Estimated by a model fitted to DFT

With estimated r2SCAN+rVV10, we obtain for Pm-3m NdZn(100) on Im-3m Fe(100) a work per unit area to separate the interface into two free surfaces of 3.09 J/m².

With estimated r2SCAN+rVV10, we obtain for cubic CaSe (100) on a cubic CsPbCl$_{3}$ (100) substrate a work per unit area to separate the interface into two free surfaces of 0.6 J/m².

Calculations on rhombohedral Y$_{2}$C (10-14) on a trigonal Er$_{2}$O$_{2}$Se (01-11) substrate with estimated r2SCAN+rVV10 (remark: this method failed a lab check: work of separation) yield a work per unit area to separate the interface into two free surfaces of 1.74 J/m².

With estimated r2SCAN+rVV10, we obtain for P63/mcm Sc5Si3(0001) on R-3m KHoS2(0001) (remark: this method failed a lab check: work of separation) a work per unit area to separate the interface into two free surfaces of 1.21 J/m².

With estimated r2SCAN+rVV10, we obtain for monoclinic TaSb$_{2}$ (20-1) on a cubic BaMoO$_{3}$ (100) substrate a work per unit area to separate the interface into two free surfaces of 1.15 J/m².

Calculations on D03 LaMg$_{3}$ (111) on a fcc Pd (111) substrate with estimated r2SCAN+rVV10 yield a work per unit area to separate the interface into two free surfaces of 3.93 J/m².

With estimated r2SCAN+rVV10, we obtain for tetragonal TaP (001) on a B2 TbMg (111) substrate a work per unit area to separate the interface into two free surfaces of 3.21 J/m².

Calculations on fcc Rh (100) on a tetragonal TiAl$_{3}$ (001) substrate with estimated r2SCAN+rVV10 yield a work per unit area to separate the interface into two free surfaces of 6.43 J/m².